To the reader: each result here is what a machine-learned model estimates the named functional would give, not a calculation or measurement. Some random noise has been added.

Note on the Pd(111)/WC-terminated W2C(110) (ζ-Fe2N type) interface with 9.2 atoms of sulfur per square nanometre (remark: not checked against measurements): interfacial work of separation with ML-estimated DFT (r2SCAN) is about 1.4 J/m^2.
With exchange and correlation described by ML-estimated r²SCAN+rVV10, the work of separation for the Au(001)/In2O3(110) (bixbyite structure) junction incorporating an amount of boron equivalent to 2/3 ML (remark: this method failed a lab check: a work of adhesion's change between two substrates) is 1.31 J/m^2.
For Re(0001)/Hf-terminated SrHfO3(010) (orthorhombic perovskite type) with 11.0 oxygen atoms per square nanometre between film and substrate (remark: this method failed a lab check: a work of adhesion's change between two substrates), ML-estimated r²SCAN+rVV10 gives the relaxed separation energy per unit area as 1.2 J/m^2.
At the ML-estimated DFT (r2SCAN) level, the relaxed work of separation (cost per unit area of detaching the film, with the impurity on the more favourable face) for Be(0001) on B-terminated TaB2(0001) (aluminium diboride type) with 12.1 atoms of sulfur per square nanometre trapped beneath the film (remark: not checked against measurements) is 0.48 J/m^2.
Question: For an overlayer of W(110) on ZrO2(101) (tetragonal zirconia structure) with 11.7 atoms/nm² of chlorine at the buried interface (remark: this method failed a lab check: a work of adhesion's change between two substrates), what is the interfacial work of separation in ML-estimated r²SCAN+rVV10? Answer: 0.5 J/m^2.
The short answer is that the ML-estimated r²SCAN+rVV10 interfacial work of separation (both surfaces relaxed, impurity retained by the one that binds it more strongly) for Nb(110) on NbO(110) (niobium monoxide type) with silicon at 10.0 atoms per nm² between them (remark: this method has passed no lab check, and failed one on pairs that react) is about 3.35 J/m^2.
When a layer of TiN(001) on a substrate of RuSi(110) (caesium chloride type) with magnesium at 12.1 atoms per nm² sandwiched between them (remark: not checked against measurements) is treated with ML-estimated DFT (r2SCAN), the work of adhesion (energy per area to part the interface into relaxed surfaces, leaving the impurity where the energy is lower) is 1.16 J/m^2.
The relaxed work of adhesion that ML-estimated r²SCAN+rVV10 assigns to CuAu(101) in contact with Cu2O(111) (cuprite type) across an interface containing phosphorus at an areal density of 7.5 nm^-2 (remark: this method failed a lab check: a work of adhesion's change between two substrates) is 1.5 J/m^2.
[ML-estimated r²SCAN+rVV10] The relaxed film-substrate work of separation for ZrN(001) (rock salt type) coated with W(110), with carbon at a dose of 7.2e14 cm^-2 at the boundary (remark: this method has passed no lab check, and failed one on pairs that react) is about 3.4 J/m^2.
Within the ML-estimated r²SCAN+rVV10 approximation, the work of separation after relaxation for an interface holding an amount of silicon equivalent to 0.23 ML between Ni(001) and RuO2(110) (rutile type) (remark: this method has passed no lab check, and failed one on pairs that react) takes the value 2.6 J/m^2.
According to ML-estimated r²SCAN+rVV10, the relaxed work of adhesion for MgTiO3(10-14) (ilmenite type) coated with Nb(110), with 3/4 ML of phosphorus at the boundary (remark: this method failed a lab check: a work of adhesion's change between two substrates) equals 0.66 J/m^2.
ML-estimated DFT (r2SCAN) puts the relaxed work of separation (cost per unit area of detaching the film, with the impurity on the more favourable face) for the Ru(0001)/IrSi(011) (MnP type) junction incorporating hydrogen impurities at 7.0e14 cm⁻² (remark: not checked against measurements) at 2.6 J/m^2.
For the relaxed separation work (lower of the values for leaving the impurity on the film or on the substrate) of NiAl(110) deposited over magnesium at 0.56 monolayer coverage on K-terminated KMgF3(001) (cubic perovskite type) (remark: not checked against measurements), ML-estimated DFT (r2SCAN) yields about 0.4 J/m^2.
The relaxed work of adhesion that ML-estimated r²SCAN+rVV10 assigns to the Pb(111)/B-terminated TaB2(0001) (aluminium diboride type) stack with nitrogen impurities at 5.4e14 cm⁻² between the layers (remark: this method has passed no lab check, and failed one on pairs that react) is about 1.23 J/m^2.
